Surrogate-model predictions (not simulated directly).

When a neutral O monovacancy (V_O) in As4InO16Sc3 [Pnnm, no. 58] (O-rich) is calculated with ML-DFT (r2SCAN), the E_f is 2.20 eV. When a neutral O vacancy in K2GaPaO6 [Pm] (O-rich) is calculated with ML-DFT (r2SCAN), the E_f is 0.14 eV. When a neutral Si monovacancy (V_Si) in tantalum silicide Ta5Si3 [I4/mcm, no. 140] (Si-rich) is calculated with ML-DFT (r2SCAN), the E_f is 2.95 eV. When a neutral Si monovacancy (V_Si) in manganese molybdenum silicide Mn2MoSi [Fm-3m, no. 225] (Si-rich) is calculated with ML-DFT (r2SCAN), the E_f is 3.40 eV. When a neutral N monovacancy (V_N) in magnesium zirconium nitride MgZr3N4 [Pm-3m, no. 221] (N-rich) is calculated with ML-DFT (r2SCAN), the E_f is 3.89 eV. When a neutral Br monovacancy (V_Br) in cesium gold bromide CsAuBr4 [C2/c, no. 15] (Br-rich) is calculated with ML-r²SCAN+rVV10, the E_f is 1.28 eV. We ran ML-DFT (r2SCAN) on a neutral Pd monovacancy (V_Pd) in intermetallic RhPdIn2 [Fm-3m, no. 225] (Pd-rich) and found that its E_f is 0.52 eV. When a neutral S monovacancy (V_S) in Ca3SSe3Zn [R3m, no. 160] (S-rich) is calculated with ML-DFT (r2SCAN), the E_f is 4.74 eV. We ran ML-r²SCANh on a neutral Se vacancy in MnTaSe4 [P-1] (Se-rich) and found that its E_f is 1.48 eV. We ran ML-r²SCAN+rVV10 on a neutral In vacancy in K2In7Te [P4mm] (In-rich) and found that its E_f is 0.43 eV. When a neutral O monovacancy (V_O) in Al2ClO4P [P-1, no. 2] (O-rich) is calculated with ML-r²SCAN+U, the E_f is 5.30 eV. We ran ML-DFT (r2SCAN) on a neutral H monovacancy (V_H) in C6H10CdN4O8S2 [P2_1/c, no. 14] (H-rich) and found that its E_f is 2.25 eV.